BaAuSF in Cmme, Ba-site Eu, in the growth that favours it most | ML-r2SCAN with HSE06 band edges (remark: further charges may be stable) | formation energy with Fermi level in mid gap: 0.19 eV
NaLi2Sc2GaSe6 in P21, Se vacancy, in the growth that favours it most | ML-r2SCAN+rVV10 with HSE06 band edges (remark: further charges may be stable) | formation energy with Fermi level in mid gap: 1.86 eV
copper manganese tin sulfide in Pmn2_1, Mn vacancy, in the growth that favours it most | ML-r2SCAN with HSE06 band edges (remark: further charges may be stable) | formation energy with Fermi level in mid gap: 1.10 eV
MgZnTe2 in P-4m2, Mg-site Li, in the growth that favours it most | ML-r2SCAN+rVV10 with HSE06 band edges (remark: further charges may be stable) | formation energy with Fermi level in mid gap: 0.02 eV
scheelite-type SrZnF4, Sr-site Lu, in the growth that favours it most | ML-r2SCAN with HSE06 band edges (remark: further charges may be stable) | formation energy with Fermi level in mid gap: -0.74 eV
Ti3GeO8 in C222, Sm on Ti's site, in the growth that favours it most | ML-r2SCAN with HSE06 band edges (remark: further charges may be stable) | formation energy with Fermi level in mid gap: 3.17 eV
Ga3AlP4 in I-42m, Cu on Ga's site | an ML model of the study of a defect (r2SCAN, against HSE06's band edges) (remark: further charges may be stable) | defect's formation energy in mid-gap, under the growth that favours it: 1.03 eV
Cd2SnSiAs4 in I-4, Sn-site Al, in the growth that favours it most | ML-r2SCAN with HSE06 band edges (remark: further charges may be stable) | formation energy with Fermi level in mid gap: 0.22 eV
zinc oxysulphate in P2_1/m, O-site N, in the growth that favours it most | ML-r2SCAN with HSE06 band edges (remark: further charges may be stable) | formation energy with Fermi level in mid gap: 2.97 eV
Te3SeO8 in P-1, O-site S, in the growth that favours it most | ML-r2SCAN+rVV10 with HSE06 band edges (remark: further charges may be stable) | formation energy with Fermi level in mid gap: 3.44 eV
Sr3Ga2As4 in C2/c, Sr vacancy, in the growth that favours it most | ML-r2SCAN+rVV10 with HSE06 band edges (remark: further charges may be stable) | formation energy with Fermi level in mid gap: 0.56 eV
Cd3MgTe4 in I-42m, Mg-site Ni, in the growth that favours it most | ML-r2SCAN+rVV10 with HSE06 band edges (remark: further charges may be stable) | formation energy with Fermi level in mid gap: 0.80 eV
Ba2LaGaTe3Se2 in P1, La vacancy, in the growth that favours it most | ML-r2SCAN+rVV10 with HSE06 band edges (remark: further charges may be stable) | formation energy with Fermi level in mid gap: 1.67 eV
Hg3Se2S in Cc, S vacancy, in the growth that favours it most | ML-r2SCAN+rVV10 with HSE06 band edges (remark: further charges may be stable) | formation energy with Fermi level in mid gap: 0.25 eV
Ca2CuNbO6 in P2_1/c, Cu vacancy, in the growth that favours it most | ML-r2SCAN with HSE06 band edges (remark: further charges may be stable) | formation energy with Fermi level in mid gap: 3.61 eV
dimagnesium germanide in Fm-3m, Mg-site Au, in the growth that favours it most | ML-r2SCAN with HSE06 band edges (remark: further charges may be stable) | formation energy with Fermi level in mid gap: 1.22 eV
La4Bi2O9 in P1, Bi-site Pb | an ML model of the study of a defect (r2SCAN, against HSE06's band edges) (remark: further charges may be stable) | defect's formation energy in mid-gap, under the growth that favours it: -0.11 eV
CaAgSbTe3 in P2_1/m, Ca-site Li, in the growth that favours it most | ML-r2SCAN+rVV10 with HSE06 band edges (remark: further charges may be stable) | formation energy with Fermi level in mid gap: -0.27 eV
Y2ZnS4 in Pnma, Y-site Zr, in the growth that favours it most | ML-r2SCAN with HSE06 band edges (remark: further charges may be stable) | formation energy with Fermi level in mid gap: -0.10 eV
TbSO4F in C2/m, S on Tb's site, in the growth that favours it most | ML-r2SCAN with HSE06 band edges (remark: further charges may be stable) | formation energy with Fermi level in mid gap: 2.74 eV
Hg4BeSe5 in I-4, interstitial H | an ML model of the study of a defect (r2SCAN+rVV10, against HSE06's band edges) (remark: further charges may be stable) | defect's formation energy in mid-gap, under the growth that favours it: 0.88 eV
Ba2OTe in P4/nmm, Te-site Sb, in the growth that favours it most | ML-r2SCAN+rVV10 with HSE06 band edges (remark: further charges may be stable) | formation energy with Fermi level in mid gap: 0.69 eV
CaZnSn2As4 in I-4, Sn-site Ti | an ML model of the study of a defect (r2SCAN+rVV10, against HSE06's band edges) (remark: further charges may be stable) | defect's formation energy in mid-gap, under the growth that favours it: 1.15 eV
Ba3ScBi3 in Cmce, Sc-site Sb | an ML model of the study of a defect (r2SCAN+rVV10, against HSE06's band edges) (remark: further charges may be stable) | defect's formation energy in mid-gap, under the growth that favours it: 1.56 eV
Pb2Ge3O8 in C2/m, H interstitial, in the growth that favours it most | ML-r2SCAN+rVV10 with HSE06 band edges (remark: further charges may be stable) | formation energy with Fermi level in mid gap: 0.77 eV
Ga4As3P in P-43m, O on As's site, in the growth that favours it most | ML-r2SCAN with HSE06 band edges (remark: further charges may be stable) | formation energy with Fermi level in mid gap: 2.39 eV
Mg6GeO8 in Fm-3m, O-site Cl, in the growth that favours it most | ML-r2SCAN with HSE06 band edges (remark: further charges may be stable) | formation energy with Fermi level in mid gap: 1.75 eV
monoclinic bismuth scandium oxide, O-site F, in the growth that favours it most | ML-r2SCAN with HSE06 band edges (remark: further charges may be stable) | formation energy with Fermi level in mid gap: -0.12 eV
Sr2Al2O5 in Ima2, Al-site Sb | an ML model of the study of a defect (r2SCAN, against HSE06's band edges) (remark: further charges may be stable) | defect's formation energy in mid-gap, under the growth that favours it: 0.73 eV
PbTi3O7 in P2_1/m, O-site Zn, in the growth that favours it most | ML-r2SCAN with HSE06 band edges (remark: further charges may be stable) | formation energy with Fermi level in mid gap: 1.38 eV
NdMoO4Br in P-1, Nd-site Zr, in the growth that favours it most | ML-r2SCAN with HSE06 band edges (remark: further charges may be stable) | formation energy with Fermi level in mid gap: 1.38 eV
SrLaMgTaO6 in Pc, F on O's site, in the growth that favours it most | ML-r2SCAN with HSE06 band edges (remark: further charges may be stable) | formation energy with Fermi level in mid gap: -0.66 eV